Machine-learning estimates, not calculations

At the ML-estimated DFT-HSE06 level, the N_C-Be_Si associate in 3C-SiC shows a complex binding energy (Be_Si′′ + N_C^• → (Be_Si-N_C)′, positive means attraction) of 1.79 eV.
According to ML-predicted DFT-HSE06, the Li_Al-C_O associate in alpha-Al2O3 [R-3c] has a complex binding energy (C_O^× + Li_Al′′ → (C_O-Li_Al)′′, positive means attraction) of 0.1 eV.